Values estimated by a neural network (not calculations):

formula, theory, remark, eWF [eV]
"largely disordered HfY/a-ZrO2 interface, interfacial oxygen 7 nm⁻²", ML-r2SCAN, a learned potential made the glass; this method failed a lab check, 3.45
Ti3Fe on amorphous HfSiO4 with 4.5 O/nm² between them, ML-r2SCAN, a learned potential made the glass; this method failed a lab check, 4.02
Pt3W on amorphous ZrO2, ML-r2SCAN, a learned potential made the glass; this method failed a lab check, 4.72
crystalline IrN/a-ZrO2 interface, ML-r2SCAN, a learned potential made the glass; this method failed a lab check, 4.56
"crystalline Zr3ScN4/a-Al2O3 interface, interfacial oxygen 2 nm⁻²", ML-r2SCAN, a learned potential made the glass; this method failed a lab check, 3.92
"Hf3Pb/a-Al2O3 interface, interfacial oxygen 4.5 nm⁻²", ML-r2SCAN, a learned potential made the glass; this method failed a lab check, 3.77
"GaRu/a-HfO2 interface, interfacial oxygen 2 nm⁻²", ML-r2SCAN, a learned potential made the glass; this method failed a lab check, 4.50
Si3Mg/a-Al2O3 interface, ML-r2SCAN, a learned potential made the glass; this method failed a lab check, 3.56
"Zr3W/a-HfSiO4 interface, interfacial oxygen 7 nm⁻²", ML-r2SCAN, a learned potential made the glass; this method failed a lab check, 3.84
SnMn3/a-SiO2 interface, ML-r2SCAN, a learned potential made the glass; this method failed a lab check, 4.40
Hf3Cr/a-ZrO2 interface, ML-r2SCAN, a learned potential made the glass; this method failed a lab check, 3.69
Sn3Sr/a-HfSiO4 interface, ML-r2SCAN, a learned potential made the glass; this method failed a lab check, 3.73
Lu3Zn/a-SiO2 interface, ML-r2SCAN, a learned potential made the glass; this method failed a lab check, 3.36
PdSb on amorphous HfSiO4 with 4.5 O/nm² between them, ML-r2SCAN, a learned potential made the glass; this method failed a lab check, 5.50
Mg3Al/a-ZrO2 interface, ML-r2SCAN, a learned potential made the glass; this method failed a lab check, 3.51
Au3Pd on amorphous ZrO2 with 2 O/nm² between them, ML-r2SCAN, a learned potential made the glass; this method failed a lab check, 5.65
crystalline WAlC2 on amorphous HfO2 with 7 O/nm² between them, ML-r2SCAN, a learned potential made the glass; this method failed a lab check, 4.12
Hf3Zr/a-Al2O3 interface, ML-r2SCAN, a learned potential made the glass; this method failed a lab check, 3.67
Mg3Tc on amorphous ZrO2, ML-r2SCAN, a learned potential made the glass; this method failed a lab check, 3.53
crystalline Mg3NbC4/a-SiO2 interface, ML-r2SCAN, a learned potential made the glass; this method failed a lab check, 3.34
CoSc/a-Al2O3 interface, ML-r2SCAN, a learned potential made the glass; this method failed a lab check, 3.40
crystalline VWC2/a-Al2O3 interface, ML-r2SCAN, a learned potential made the glass; this method failed a lab check, 4.27
Ag3Cr/a-Al2O3 interface, ML-r2SCAN, a learned potential made the glass; this method failed a lab check, 4.11
crystalline Ir3Ni/a-Al2O3 interface, ML-r2SCAN, a learned potential made the glass; this method failed a lab check, 5.25